Estimates for ideal, clean interfaces

cubic aluminum(111) on monoclinic cobalt monogermanide (110) by ML-estimated r2SCAN+rVV10 => work of separation 3.4 J/m²
Pnnm Pd2B(101) on Pm-3m Rb3AuO(110) by ML-estimated r2SCAN+rVV10 (remark: this method failed a lab check: work of separation) => work of separation 0.9 J/m²